Surrogate-model predictions

Calculations on Zr3Te(100) [I-4] on a LiH(100) [Fm-3m] substrate with ML-predicted r2SCAN+rVV10 (remark: this method failed a lab check: work of separation) yield a work of interfacial separation of 0.82 J m-2.
Calculations on Co2MnSi(111) [Fm-3m] on a Co2MnGa(111) [Fm-3m] substrate with ML-predicted r2SCAN+rVV10 yield a work of interfacial separation of 6.06 J m-2.
Calculations on K(110) on Ga2O3(010) (β-gallia structure) with ML-predicted r2SCAN+rVV10 (remark: this method failed a lab check: a work of adhesion's change between two substrates) yield a work of separation (WoS) of 1.5 J m-2.
Calculations on TaN(100) [Fm-3m] on an IrGe4(10-11) [P3121] substrate with ML-predicted r2SCAN+rVV10 yield a work of interfacial separation of 2.02 J m-2.
With ML-predicted r2SCAN+rVV10, we obtain for NdB6(111) [Pm-3m] on a CaMg2As2(0001) [P-3m1] substrate (remark: this method failed a lab check: work of separation) a work of interfacial separation of 0.76 J m-2.
Calculations on Pt(111) [Fm-3m] on an AlF3(10-14) [R-3c] substrate with ML-predicted r2SCAN+rVV10 (remark: this method failed a lab check: work of separation) yield a work of interfacial separation of 0.5 J m-2.
With ML-predicted r2SCAN+rVV10, we obtain for Pt3Sn(111)/CuAl2-structured Mo2B(101) (remark: this method has passed no lab check, and failed one on pairs that react) a work of separation (WoS) of 3.94 J m-2.
With ML-predicted r2SCAN+rVV10, we obtain for I-42d CuAlSe2(101) on I-42d ZnGeP2(101) a work of interfacial separation of 1.37 J m-2.
With ML-predicted r2SCAN+rVV10, we obtain for CaAg(111) [Cmcm] on a RuB2(100) [Pmmn] substrate a work of interfacial separation of 2.47 J m-2.
Calculations on Nb4O5(201) [P42/nmc] on a Ru(10-11) [P63/mmc] substrate with ML-predicted r2SCAN+rVV10 yield a work of interfacial separation of 3.05 J m-2.
Calculations on GaSe(0001) [P-6m2] on a Cs2HgO2(101) [I4/mmm] substrate with ML-predicted r2SCAN+rVV10 yield a work of interfacial separation of 0.16 J m-2.
With ML-predicted r2SCAN+rVV10, we obtain for LaGa2(10-12) [P6/mmm] on a Fe(110) [Im-3m] substrate a work of interfacial separation of 2.58 J m-2.
Calculations on SrCO3(001) [Pnma] on a Ba3MgNb2O9(0001) [P-3m1] substrate with ML-predicted r2SCAN+rVV10 yield a work of interfacial separation of 1.64 J m-2.
Calculations on Im-3m Mo(110) on P42/mnm RuO2(100) with ML-predicted r2SCAN+rVV10 yield a work of interfacial separation of 4.78 J m-2.
Calculations on V3Si(100) [Pm-3n] on a CuGaO2(01-12) [R-3m] substrate with ML-predicted r2SCAN+rVV10 (remark: this method failed a lab check: work of separation) yield a work of interfacial separation of 2 J m-2.
Calculations on SrHg(110) [Pm-3m] on a Mo2N(100) [I41/amd] substrate with ML-predicted r2SCAN+rVV10 yield a work of interfacial separation of 1.85 J m-2.
With ML-predicted r2SCAN+rVV10, we obtain for Ni3N(11-21) [P6322] on a CdAs2(100) [I4122] substrate (remark: this method failed a lab check: work of separation) a work of interfacial separation of 1.93 J m-2.
Calculations on Pm-3m LaMg(110) on P6/mmm YSi2(11-20) with ML-predicted r2SCAN+rVV10 yield a work of interfacial separation of 1.85 J m-2.
With ML-predicted r2SCAN+rVV10, we obtain for TiNiSn(110) [F-43m] on a LiRhO2(10-14) [R-3m] substrate a work of interfacial separation of 3.05 J m-2.
Calculations on Hf5Te4(100) [I4/m] on a Ba3SiO5(110) [I4/mcm] substrate with ML-predicted r2SCAN+rVV10 (remark: this method failed a lab check: work of separation) yield a work of interfacial separation of 1.12 J m-2.
Calculations on TiTe2(0001) [P-3m1] on an YCuS2(001) [Pnma] substrate with ML-predicted r2SCAN+rVV10 (remark: this method failed a lab check: work of separation) yield a work of interfacial separation of 0.36 J m-2.
With ML-predicted r2SCAN+rVV10, we obtain for NbSe2(0001) [P63/mmc] on a ZrS(001) [P4/nmm] substrate a work of interfacial separation of 0.7 J m-2.
With ML-predicted r2SCAN+rVV10, we obtain for Sn(100) [I41/amd] on a NbAs2(20-1) [C2/m] substrate a work of interfacial separation of 1.44 J m-2.
With ML-predicted r2SCAN+rVV10, we obtain for Ni(111)/rock salt-structured NaF(001) (remark: this method failed a lab check: a work of adhesion's change between two substrates) a work of separation (WoS) of 0.42 J m-2.
With ML-predicted r2SCAN+rVV10, we obtain for Hf3Al3C5(0001) [P63/mmc] on a TiTe2(0001) [P-3m1] substrate a work of interfacial separation of 1.56 J m-2.
Calculations on Au(001)/SiO2(111) (α-cristobalite type) with ML-predicted r2SCAN+rVV10 (remark: this method failed a lab check: a work of adhesion's change between two substrates) yield a work of separation (WoS) of 0.68 J m-2.
Calculations on Cmc21 WP2(010) on P-3m1 SnSe2(0001) with ML-predicted r2SCAN+rVV10 (remark: this method failed a lab check: work of separation) yield a work of interfacial separation of 0.25 J m-2.
Calculations on Al(110) [Fm-3m] on a Sr2Ru3O10(10-1) [C2/m] substrate with ML-predicted r2SCAN+rVV10 yield a work of interfacial separation of 4.33 J m-2.
With ML-predicted r2SCAN+rVV10, we obtain for CuAlS2(101) [I-42d] on a CuGaS2(101) [I-42d] substrate a work of interfacial separation of 1.77 J m-2.
Calculations on NiSb(0001) [P63/mmc] on a ZrIr3(110) [Pm-3m] substrate with ML-predicted r2SCAN+rVV10 yield a work of interfacial separation of 4.04 J m-2.
Calculations on AlGaN2(010) [Pmc21] [wurtzite (10-10)] on a LiTa3O8(010) [C2/c] substrate with ML-predicted r2SCAN+rVV10 yield a work of interfacial separation of 1.99 J m-2.
With ML-predicted r2SCAN+rVV10, we obtain for P4/nmm InBi(001) on Pm-3n W(110) a work of interfacial separation of 2.65 J m-2.